fcc Rh(111) on tetragonal ZrO₂(001) was studied in ML-r2SCAN+rVV10 (remark: this method failed a lab check), where its W_sep equals 1.59 J/m2.
The (10-17) surface of BaCu2Ga (R-3m) was studied in ML-PBEsol, where its work function φ equals 2.85 eV.
SrAu₂SnP (I4̄m2) was studied in ML-r2SCAN+rVV10, where its intraband plasma frequency equals 4.35 eV.
Mn₈CoNiPt₆(001) surface (Fmm2) was studied in ML-r2SCAN, where its specific surface energy equals 1.97 J/m2.
IrZn2In (P42nm) was studied in ML-r2SCAN+rVV10, where its ΔEf equals -0.18 eV per atom.
Within ML-r2SCAN, a (211) slab of yttrium vanadate (YVO₄) (P4/nbm) is found to have a specific surface energy of 0.90 J/m2.
MgPdGa(213̄1) surface (P6̄2m) was studied in ML-r2SCAN, where its specific surface energy equals 1.11 J/m2.
Within ML-r2SCAN+rVV10, KPaTe₂Cl (P2₁/m) is found to have a hole effective mass mp* of 21.8 mₑ.
Within ML-r2SCAN+rVV10, NaCdTlBr6 (Pmc21) is found to have an estimated energy gap of 1.49 eV.
amorphous Si₀.₄Al₀.₃₆Ta₀.₂₄O₁.₂₄₈N₀.₄₆₁ was studied in an ML model of a learned potential, where its density equals 4.21 g/cm3.
Sr₃V₄MoRh₅Au₅ (Cm) was studied in ML-r2SCAN, where its ΔEf equals -0.37 eV per atom.
Sr₆CuSn₃BiPd₁₀ (Pm) was studied in ML-r2SCAN, where its estimated energy gap equals 0.00 eV.
Within ML-HSE06+SOC, Si0.34375Ge0.65625/In0.3125Al0.6875As on GaAs0.3125P0.6875(001) (remark: this method failed a lab check) is found to have a CBO (In₀.₃₁₂₅Al₀.₆₈₇₅As − Si₀.₃₄₃₇₅Ge₀.₆₅₆₂₅) of -0.13 eV.
Within ML-r2SCAN+rVV10, K₂Ti₂Ag₆SbS₉ (P6̄m2) is found to have an estimated energy gap of 0.00 eV.
Within ML-r2SCAN+rVV10, Zn(0001) on LaOBr(001) (matlockite structure) (remark: this method failed a lab check) is found to have a W_sep of 0.28 J/m2.
orthorhombic In₄Te₃(010) contacted by orthorhombic YSi(010) was studied in ML-r2SCAN+rVV10 with HSE06 band edges (remark: this method failed a lab check), where its electron barrier height equals 0.06 eV.
Within ML-r2SCAN, amorphous Cu₂₀Sb₇S₇₃ (remark: a learned potential made the glass) is found to have an ε(0) of 10.8.
Li₃Zr₈Os₃Ir₅Sn₅Ge₃ (Pmm2) was studied in ML-r2SCAN, where its shear modulus μ equals 81 GPa.
Hf₃S₂ (I4/mmm) was studied in ML-r2SCAN+rVV10, where its orientation-averaged linear expansion coefficient α(300 K) equals 8.0 ×10⁻⁶ K⁻¹.
A neutral Cu vacancy in Cu4Te3Se (Pmm2) (Cu-rich) was studied in ML-r2SCAN, where its ΔEf equals 0.56 eV.
Within ML-r2SCAN+rVV10 with HSE06 band edges, tetragonal Ga₂AsP(112) [zincblende (110)] grown on tetragonal CuGaTe₂(110) is found to have a VBO (Ga₂AsP − CuGaTe₂) of -0.24 eV.
the AlSb₀.₈₇₅As₀.₁₂₅/AlSb₀.₉₃₇₅As₀.₀₆₂₅ heterojunction, (001) orientation, at the in-plane lattice constant of In₀.₈₇₅Al₀.₁₂₅As was studied in ML-HSE06+SOC (remark: this method failed a lab check), where its CBO (AlAs₀.₀₆₂₅Sb₀.₉₃₇₅ − AlAs₀.₁₂₅Sb₀.₈₇₅) equals 0.01 eV.
Within ML-r2SCAN+rVV10, amorphous (Al₂O₃)₀.₅₉₈(TeO₂)₀.₂₉₁(La₂O₃)₀.₁₁₁ (remark: a learned potential made the glass) is found to have a tensile modulus of 108 GPa.
Within ML-r2SCAN, SrMgCu₄(110) surface (F4̄3m) is found to have a work function φ of 3.25 eV.
Ti₂OsZn₃ (P3̄m1) was studied in ML-r2SCAN, from the Fermi surface, where its direction-averaged plasma frequency equals 2.04 eV.
Within ML-r2SCAN, beta-hafnium metal(310) surface is found to have a work function φ of 3.54 eV.
amorphous (B₂O₃)₀.₆₆₁(Al₂O₃)₀.₁₇₄(ZnO)₀.₁₆₅ was studied in ML-r2SCAN with HSE06's shift (remark: a learned potential made the glass; this method failed a lab check), where its estimated Tauc-plot optical bandgap equals 6.53 eV.
A Si atom occupying a Ga lattice site in ordered In₁.₅Ga₀.₅O₃ (R3̄) was studied in ML-HSE06 (remark: further charges may be stable), where its ε(+/0) − Ev equals 2.97 eV.
A (101̄0) slab of Rb₂Mo₃O₉(TeO₃) (P31c) was studied in ML-r2SCAN, where its ionisation energy equals 6.78 eV.
Within ML-r2SCAN+rVV10 with HSE06 band edges, cubic Na₂Se(111) grown on rhombohedral Ba₃Nb₂O₈(011̄5) is found to have a VBO (Na₂Se − Ba₃Nb₂O₈) of 2.52 eV.
CsRb₂TcBr₈ (P2/m) was studied in ML-HSE06, where its estimated energy gap equals 0.52 eV.
Within ML-r2SCAN, the (11-21) surface of NbCrSi (P-62m) is found to have a work function φ of 4.43 eV.